# Approximate values from a learned model for known or invented materials

[ML-r2SCAN+rVV10] Ge(100)/AlGaN2(010) [wurtzite (10-10)] stack (remark: this method failed a lab check): ideal work of separation (W_sep) = 1.88 J m-2
[ML-r2SCAN+rVV10] hexagonal Co(0001)/Cu2GeSe3(010) stack (remark: this method failed a lab check): ideal work of separation (W_sep) = 2.06 J m-2
[ML-r2SCAN+rVV10] AuZn(111)/NbAu2(10-10) stack (remark: this method failed a lab check): ideal work of separation (W_sep) = 3.61 J m-2
[ML-r2SCAN+rVV10] Mo2C(010)/BaO2H2(10-1) stack (remark: this method failed a lab check): ideal work of separation (W_sep) = 1.61 J m-2
[ML-r2SCAN+rVV10] C2/m In2Si2O7(110) on Pm-3m SrZrO3(100) (remark: this method failed a lab check): ideal work of separation (W_sep) = 1.65 J m-2
[ML-r2SCAN+rVV10] HfRu(100)/Cs2PtC2(10-10) stack, lattice match 2 (remark: this method failed a lab check): ideal work of separation (W_sep) = 0.58 J m-2
[ML-r2SCAN+rVV10] ScAlN2(010) [wurtzite (10-10)]/In2Si2O7(010) stack (remark: this method failed a lab check): ideal work of separation (W_sep) = 2.68 J m-2
[ML-r2SCAN+rVV10] Nb3Pt(110)/VH2(110) stack (remark: this method failed a lab check): ideal work of separation (W_sep) = 4.03 J m-2
[ML-r2SCAN+rVV10] Pnma IrSi(101) on I4/mmm La2O2Te(101) (remark: this method failed a lab check): ideal work of separation (W_sep) = 1.04 J m-2
[ML-r2SCAN+rVV10] SrSb(10-10) (P-62m)/TiAlN2(001) [rock salt (100)] stack (remark: this method failed a lab check): ideal work of separation (W_sep) = 1.31 J m-2
[ML-r2SCAN+rVV10] SnSe2(0001)/SrPd2(100) stack (remark: this method failed a lab check): ideal work of separation (W_sep) = 1.81 J m-2
[ML-r2SCAN+rVV10] Co2B(110)/MoP(10-11) stack (remark: this method failed a lab check): ideal work of separation (W_sep) = 4.51 J m-2
[ML-r2SCAN+rVV10] ScAl3(100)/BaB2O4(11-20) stack (remark: this method failed a lab check): ideal work of separation (W_sep) = 0.80 J m-2
[ML-r2SCAN+rVV10] Im-3m Na(110) on Pnma SrSnO3(001) (remark: this method failed a lab check): ideal work of separation (W_sep) = 1.45 J m-2
[ML-r2SCAN+rVV10] Im-3m Fe(110) on Fm-3m Au(100), fit 2 (remark: this method failed a lab check): ideal work of separation (W_sep) = 3.59 J m-2
[ML-r2SCAN+rVV10] Ag2BaS2(0001)/SrSb2O6(11-20) stack (remark: this method failed a lab check): ideal work of separation (W_sep) = 0.75 J m-2
[ML-r2SCAN+rVV10] Fm-3m CaF2(111) on P63/mcm Nb5N6(10-10) (remark: this method failed a lab check): ideal work of separation (W_sep) = 1.34 J m-2
[ML-r2SCAN+rVV10] P-1 HfZrO4(001) [baddeleyite (001)] on F-43m BeSe(100) (remark: this method failed a lab check): ideal work of separation (W_sep) = 2.02 J m-2
[ML-r2SCAN+rVV10] Nb2Se(001)/Ni3C(01-12) stack (remark: this method failed a lab check): ideal work of separation (W_sep) = 2.46 J m-2
[ML-r2SCAN+rVV10] R3m RbIO3(11-20) on Pm-3m PbTiO3(100) (remark: this method failed a lab check): ideal work of separation (W_sep) = 0.68 J m-2
[ML-r2SCAN+rVV10] C2/m BaBiO3(001) on Cmc21 Zn2PN3(100) (remark: this method failed a lab check): ideal work of separation (W_sep) = 1.20 J m-2
[ML-r2SCAN+rVV10] SrS(100)/LaYO3(100) stack (remark: this method failed a lab check): ideal work of separation (W_sep) = 0.76 J m-2
[ML-r2SCAN+rVV10] FeF2(110)/SnO2(100) stack (remark: this method failed a lab check): ideal work of separation (W_sep) = 2.11 J m-2
[ML-r2SCAN+rVV10] Ni3S2(21-31)/LaAsTe(001) stack (remark: this method failed a lab check): ideal work of separation (W_sep) = 1.10 J m-2